Machine-learning estimates, not calculations

Within ML-predicted r²SCAN+rVV10, I-42d CuGaSe2(110) covered by I41/amd TbAsO4(100) is found to have an interfacial work of separation of 0.54 J/m².

Within ML-predicted r²SCAN+rVV10, Ir(111) on W2C(101) (ζ-Fe2N structure) (remark: this method has passed no lab check, and failed one on pairs that react) is found to have an interfacial work of separation of 4.71 J/m².

Within ML-predicted r²SCAN+rVV10, P-62m Pd2Ge(10-10) covered by P4/mmm CuAu(101) is found to have an interfacial work of separation of 2.65 J/m².

Pnma NiSi(001) covered by P4/mmm PdHg(101) was studied in ML-predicted r²SCAN+rVV10, where its interfacial work of separation equals 2.47 J/m².

Fd-3m YRh2(100) on Pm-3m CsCl(100) was studied in ML-predicted r²SCAN+rVV10 (remark: this method failed a lab check: work of separation), where its interfacial work of separation equals 0.7 J/m².

Within ML-predicted r²SCAN+rVV10, Pm-3n W(111) covered by Fm-3m DyH2(111) is found to have an interfacial work of separation of 3.25 J/m².

Fm-3m LiBr(110) covered by P4/mmm FePt(100) was studied in ML-predicted r²SCAN+rVV10 (remark: this method failed a lab check: work of separation), where its interfacial work of separation equals 1.02 J/m².

Within ML-predicted r²SCAN+rVV10, Fm-3m PrH2(110) covered by P6/mmm TiB2(0001) is found to have an interfacial work of separation of 2.78 J/m².

Within ML-predicted r²SCAN+rVV10, F-43m BP(100) covered by P42/mnm SnO2(110) is found to have an interfacial work of separation of 2.94 J/m².

Within ML-predicted r²SCAN+rVV10, Fm-3m Ar(110) covered by P63/mmc Ti(10-10) (remark: this method failed a lab check: work of separation) is found to have an interfacial work of separation of 0.15 J/m².

an Os(0001) coating on Ca-ended orthorhombic perovskite-structured CaZrO3(010) was studied in ML-predicted r²SCAN+rVV10 (remark: this method failed a lab check: a work of adhesion's change between two substrates), where its interfacial work of separation equals 1.27 J/m².

Within ML-predicted r²SCAN+rVV10, Fd-3m LuIr2(100) covered by Fd-3m LaPt2(110) is found to have an interfacial work of separation of 3.29 J/m².